Surrogate-model predictions

According to estimated HSE06, Al occupying one Mg site in the first coordination shell of the Cr interstitial in B1 MgO has a binding energy (positive if they attract) (Fermi level at mid-gap) of -0.24 eV.